Estimated by a model fitted to DFT

Calculations on As hopping between interstitial positions in monoclinic HfO2 (P21/c) (5+ charge state) with ML-HSE yield a migration barrier of 2.92 eV.
Calculations on Mo migration by the interstitial mechanism in CdTe (F-43m) (zinc-blende, charge +1) with estimated HSE yield a migration barrier of 0.8 eV.
With ML-HSE, we obtain for diffusion of the In_C-v_C complex in 4H-SiC (P63mc) (1+ charge state) a migration barrier of 6.39 eV.
Calculations on Ge hopping between interstitial positions in tetragonal ZrO2 (P42/nmc) (4+ charge state) with ML-predicted HSE yield a migration barrier of 2.48 eV.
With ML-estimated r²SCAN, we obtain for Cr hopping between interstitial positions in wurtzite AlN (P63mc) (1+ charge state) a migration barrier of 2.15 eV.
Calculations on B hopping between interstitial positions in bixbyite Y2O3 (Ia-3) (1+ charge state) with ML-predicted r²SCAN yield a migration barrier of 1.58 eV.